# A fitted model's guesses for materials that may not exist

With ML-r²SCAN, we obtain for Pt5NbSc2 (space group #55) a formation enthalpy of -1.1 eV atom⁻¹.